Predictions of a model fitted to DFT for possibly hypothetical materials

ML-r²SCAN+rVV10 gives the Hf (10-10)–monolayer BiOCl interface a work of separation without relaxation of 3.15 J/m2.
ML-r²SCAN+rVV10 with HSE06 band edges gives a C atom occupying a Se lattice site (CSe) in P6 Sb4 Se18 (P21/c, no. 14) (at the chemical potential limit most favorable to the defect) (remark: further charges may be stable) a defect formation energy at mid-gap of 2.82 eV.
ML-r²SCAN gives Ag3 Bi4 In8 La6 Ni9 (P-1, no. 2) a shear modulus G of 32.9 GPa.
ML-r²SCAN gives Ge1 Hf2 O6 (P21/c, no. 14) (remark: without LO-TO splitting) a highest optical phonon frequency at Γ of 821 cm-1.
ML-r²SCAN+rVV10 with HSE06 band edges gives the rhombohedral MoS2 (0001)/CdP2 (100) interface a VBM of the film relative to the substrate of -0.47 eV.
ML-r²SCAN+U predicts that Mg30 Mn1 O32 Zn1 (P4/mmm, no. 123) has a shear modulus G of 129 GPa.
an ML model of a dielectric-dependent hybrid + SOC gives β-AlGaO3/β-Al1.5In0.25Ga0.25O3 on β-In0.25Ga1.75O3(010) (remark: this method failed a lab check) a VBM of the first layer relative to the second layer of 0.21 eV.
ML-r²SCAN gives Ni3Ta on amorphous HfO2 (remark: a learned potential made the glass; this method failed a lab check) an effective metal work function of 4.10 eV.
ML-r²SCAN predicts that the (100) surface of AgYBr4 (P2/c) has an E_vac − E_VBM of 6.86 eV.
ML-GGA-PBEsol gives the (122) surface plane of Hf4 Re1 Zn3 (Pmmm, no. 47) a work function of 4.25 eV.
ML-HSEsol predicts that Cd4 S3 Se1 (R3m, no. 160) (remark: without LO-TO splitting) has a highest optical phonon frequency at Γ of 296 cm-1.
ML-r²SCAN predicts that a neutral Ga vacancy in GaAlTe3 (Cmc21) (Ga-rich) has a formation enthalpy of 2.43 eV.
ML-r²SCAN+rVV10 with HSE06 band edges gives the KBr (100)/Cd2GeAs4 (100) interface a VBM of the film relative to the substrate of -2.42 eV.
ML-r²SCAN+U gives O3 Pd1 Sn1 (R3c, no. 161) a predicted bandgap of 0.84 eV.
ML-r²SCAN+rVV10 with HSE06 band edges gives the Mo (110)–monolayer GeS interface (remark: this method failed a lab check) an n-type barrier height of 1.04 eV.
ML-r²SCAN+rVV10 predicts that Pbcn Mo2C(010) on C2/c NdNbO4(22-1), fit 3 (remark: this method failed a lab check) has a work per unit area to separate the interface into two free surfaces of 2.14 J/m2.
ML-r²SCAN+rVV10 gives glassy Si0.53Zr0.47O2 (remark: a learned potential made the glass) a Young's modulus of 85 GPa.
ML-r²SCAN+rVV10 gives Rh (111)/TiSi2 (001) (C54 type) (remark: this method failed a lab check) a reversible work per unit area to separate the interface into two free surfaces of 5.18 J/m2.
ML-r²SCAN predicts that the (11-20) surface plane of Al1 Ge1 P1 (P3m1, no. 156) (from the bulk band edges) has an E_vac − E_VBM of 5.04 eV.
ML-r²SCAN+rVV10 predicts that Pm-3m Ti3AlN(110) on P42/nmc HfO2(100), fit 2 (remark: this method failed a lab check) has a work per unit area to separate the interface into two free surfaces of 2.83 J/m2.
ML-HSE06 + SOC predicts that In0.625Al0.375As0.875Sb0.125/InAs0.3125P0.6875 on InP(110) (remark: this method failed a lab check) has a VBM of the first layer relative to the second layer of 0.30 eV.
ML-r²SCAN+rVV10 predicts that a dilute Ge solute in C (P63/mmc) has a solution energy relative to the elemental solute of 6.00 eV.
ML-r²SCAN predicts that amorphous Fe27Al29Co17Nb27 (remark: a learned potential made the glass) has a formation energy E_f of -0.06 eV atom⁻¹.
ML-r²SCAN gives Co14 Hg5 Ru2 Sc4 Y1 (P-31m, no. 162) a predicted bandgap of 0.00 eV.